Estimates for ideal, clean interfaces

With surrogate r²SCAN+rVV10, we obtain for a PdF4(010)/BeO(0001)A stack a W_sep of 2.89 J m-2.

With surrogate r²SCAN+rVV10, we obtain for P-3m1 SrMg2Bi2(0001) on R-3m Sr3P2O8(0001) a W_sep of 0.71 J m-2.

Calculations on P-3m1 NiTe2(0001) on Fd-3m C(111) with surrogate r²SCAN+rVV10 (remark: this method failed a lab check: work of separation) yield a W_sep of 2.35 J m-2.

Calculations on a Cr(111)/NiSi(001) stack with surrogate r²SCAN+rVV10 yield a W_sep of 3.97 J m-2.